Neural-network predictions for materials that may not exist (not first-principles results).

Q: What does ML-r2SCAN+rVV10 give for monolayer antimonene on Au(111)?
A: The rigid work of separation is 0.95 J/m^2.

Q: What does ML-r2SCAN+rVV10 give for monolayer Bi2Te3 on Sn(101)?
A: The rigid work of separation is 0.41 J/m^2.

Task: estimate the ML-r2SCAN+rVV10 result for the Zn(0001)/1L-WSi₂N₄ junction.
Answer: rigid work of separation 0.38 J/m^2

Q: What does ML-r2SCAN+rVV10 give for the PdBi₂/1L-SnSe junction?
A: The rigid work of separation is 0.46 J/m^2.

Q: What does ML-r2SCAN+rVV10 give for the WSi₂(110)/1L-ZrNCl junction?
A: The rigid work of separation is 0.38 J/m^2.

Task: estimate the ML-r2SCAN+rVV10 result for the Cu₃Au(111)/1L-MoTe₂ junction.
Answer: rigid work of separation 0.89 J/m^2

Task: estimate the ML-r2SCAN+rVV10 result for the NbC(100)/1L-antimonene junction.
Answer: rigid work of separation 0.76 J/m^2

Q: What does ML-r2SCAN+rVV10 give for the Pb(100)/1L-WSi₂N₄ junction?
A: The rigid work of separation is 0.28 J/m^2.